Properties predicted by machine learning:

When KGd3TiSiP2S13 in P63 is calculated with ML-r2SCAN and HSE06, the maximum shear piezoelectric coefficient d is 20 pC/N.
When RbZn2(YO3)Br2 in R32 is calculated with ML-r2SCAN, the maximum shear piezoelectric coefficient d is 6 pC/N.
We ran ML-r2SCAN on bertrandite Be4Si2O7(OH)2 and found that its maximum shear piezoelectric coefficient d is 3.3 pC/N.
When Sr2Cd3Ag2AsP13 in P1 is calculated with ML-r2SCAN+rVV10 and r2SCAN, the maximum shear piezoelectric coefficient d is 13 pC/N.